ML estimates for real and hypothetical materials.

Formula	Functional	Remark	Barrier height for holes going from the film to the substrate [eV]
monoclinic ZrO$_{2}$(110) on top of AgAlO$_{2}$(11-20), fit 2	ML-r2SCAN+rVV10 with HSE06 band edges	-	-0.97
OsAl$_{2}$(001) on top of CuGaS$_{2}$(110)	ML-r2SCAN+rVV10 with HSE06 band edges	-	0.35
CaCl$_{2}$(010) on top of PbTe(110)	ML-r2SCAN+rVV10 with HSE06 band edges	-	-3.30
ThOTe(001) on top of WSe$_{2}$(0001), fit 2	ML-r2SCAN+rVV10 with HSE06 band edges	-	-0.41
Cmc21 Ge2ON2(110) on Pm-3m BaSnO3(110), fit 3	ML-r2SCAN+rVV10 with HSE06 band edges	-	0.58
NaCl(100) on top of Bi$_{4}$Ge$_{3}$O$_{12}$(100)	ML-r2SCAN+rVV10 with HSE06 band edges	-	-0.27
AlGaAs$_{2}$(100) [zincblende (110)] on top of AlP(100)	ML-r2SCAN+rVV10 with HSE06 band edges	-	0.90
Cs$_{2}$O(0001) on top of Si(110)	ML-r2SCAN+rVV10 with HSE06 band edges	-	-0.03
P63/mmc SrCuAs(10-10) on Fddd SrN6(001)	ML-r2SCAN+rVV10 with HSE06 band edges	-	3.84
CsCl(110) on top of rhombohedral BaTiO$_{3}$(11-20)	ML-r2SCAN+rVV10 with HSE06 band edges	-	-0.82
RuSe$_{2}$(100) on top of Y$_{2}$O$_{3}$(110)	ML-r2SCAN+rVV10 with HSE06 band edges	-	1.24
RuSi(110) on top of CaCrO$_{4}$(100)	ML-r2SCAN+rVV10 with HSE06 band edges	-	3.17
GaSb(100) on top of CaMg$_{2}$N$_{2}$(10-11), fit 2	ML-r2SCAN+rVV10 with HSE06 band edges	-	1.29
TiO$_{2}$(110) [P4$_{2}$/mnm] on top of PrN(100)	ML-r2SCAN+rVV10 with HSE06 band edges	4f levels left out	-2.75
Fm-3m YN(100) on Fm-3m SnTe(110)	ML-r2SCAN+rVV10 with HSE06 band edges	-	-1.12
P-3m1 BaMg2Sb2(0001) on Fd-3m Gd2Sn2O7(110)	ML-r2SCAN+rVV10 with HSE06 band edges	4f levels left out	3.37
BaNiO3(11-20) [P63/mmc] with a BaNb2O6(021) [C2221] overlayer	ML-r2SCAN+rVV10 with HSE06 band edges	-	-0.11
TmOI(001) on top of cubic GaN(110)	ML-r2SCAN+rVV10 with HSE06 band edges	4f levels left out	-0.47
R-3m Ba2PCl(0001) on P63mc ZnO(10-10)	ML-r2SCAN+rVV10 with HSE06 band edges	-	2.34
Ho$_{2}$O$_{2}$Se(0001) on top of monoclinic Ga$_{2}$O$_{3}$(100)	ML-r2SCAN+rVV10 with HSE06 band edges	4f levels left out	2.76
Ag$_{3}$PS$_{4}$(110) on top of AlGaN$_{2}$(100) [wurtzite (11-20)]	ML-r2SCAN+rVV10 with HSE06 band edges	-	0.85
SiO$_{2}$(101) [I-42d] on top of Ba$_{3}$V$_{2}$O$_{8}$(0001)	ML-r2SCAN+rVV10 with HSE06 band edges	-	-5.14
Pm-3m PbTiO3(100) on C2/m MgV2O6(001)	ML-r2SCAN+rVV10 with HSE06 band edges	-	1.35
Fm-3m LiF(100) on R-3c GaF3(10-14)	ML-r2SCAN+rVV10 with HSE06 band edges	-	1.62
PbZrO$_{3}$(001) on top of CuCl(110)	ML-r2SCAN+rVV10 with HSE06 band edges	-	-1.42
Rb$_{3}$AuO(110) on top of CuInSe$_{2}$(110)	ML-r2SCAN+rVV10 with HSE06 band edges	-	0.41
P-3m1 La2O3(0001) on P-421m SrTe3(001)	ML-r2SCAN+rVV10 with HSE06 band edges	-	-0.72
Sr$_{2}$TiO$_{4}$(001) on top of NaCl(100), fit 2	ML-r2SCAN+rVV10 with HSE06 band edges	-	1.72
R-3 ZnPdF6(0001) on Fd-3m Si(111), fit 2	ML-r2SCAN+rVV10 with HSE06 band edges	-	-2.72
BaSb$_{2}$O$_{6}$(10-11) on top of Ba$_{3}$P$_{2}$O$_{8}$(0001)	ML-r2SCAN+rVV10 with HSE06 band edges	-	-1.63
Ge(110) on top of Bi$_{2}$Se$_{3}$(0001)	ML-r2SCAN+rVV10 with HSE06 band edges	-	0.94
Si$_{2}$N$_{2}$O(110) on top of AlN(0001)A	ML-r2SCAN+rVV10 with HSE06 band edges	-	-0.02